Machine-learning estimates for materials that may not exist.

## NaNb0.75Sb0.25O3/PbTiO3 on NdGaO3(001)
an ML model of a dielectric-dependent hybrid with spin–orbit coupling results
remark: this method failed a lab check
hole barrier from the first layer into the second: -1.63 eV

## Ba₀.₅Ca₀.₅GeO₃/KNbO₃ (substrate: CaSnO₃(001))
an ML model of a dielectric-dependent hybrid with spin–orbit coupling results
remark: this method failed a lab check
hole barrier from the first layer into the second: 0.11 eV

## Sr₀.₅Ca₀.₅SnO₃/Ba₀.₅Sr₀.₅Hf₀.₇₅Ti₀.₂₅O₃ (substrate: Ba₀.₅Pb₀.₅TiO₃(001))
an ML model of a dielectric-dependent hybrid with spin–orbit coupling results
remark: this method failed a lab check
hole barrier from the first layer into the second: -0.46 eV

## BiScO₃/BaZr₀.₇₅Hf₀.₂₅O₃ (substrate: BiAl₀.₅Lu₀.₅O₃(001))
an ML model of a dielectric-dependent hybrid with spin–orbit coupling results
remark: this method failed a lab check
hole barrier from the first layer into the second: 1.27 eV

## β-In₀.₂₅Ga₁.₇₅O₃/β-Al₀.₅In₀.₅GaO₃ (substrate: β-Al₁.₂₅In₀.₂₅Ga₀.₅O₃(2̄01))
an ML model of a dielectric-dependent hybrid with spin–orbit coupling results
remark: this method failed a lab check
hole barrier from the first layer into the second: -0.28 eV

## β-Al₀.₇₅In₀.₂₅GaO₃/β-Al₁.₅In₀.₅O₃ (substrate: β-Al₀.₅Ga₁.₅O₃(010))
an ML model of a dielectric-dependent hybrid with spin–orbit coupling results
remark: this method failed a lab check
hole barrier from the first layer into the second: 0.26 eV

## K₀.₅Ag₀.₅Nb₀.₅Sb₀.₅O₃/Ba₀.₅Ca₀.₅SnO₃ (substrate: LSAT(001))
an ML model of a dielectric-dependent hybrid with spin–orbit coupling results
remark: this method failed a lab check
hole barrier from the first layer into the second: 0.78 eV

## β-Al₀.₂₅Ga₁.₇₅O₃/β-Al₁.₂₅In₀.₂₅Ga₀.₅O₃ (substrate: β-Al₁.₂₅In₀.₅Ga₀.₂₅O₃(010))
an ML model of a dielectric-dependent hybrid with spin–orbit coupling results
remark: this method failed a lab check
hole barrier from the first layer into the second: 0.19 eV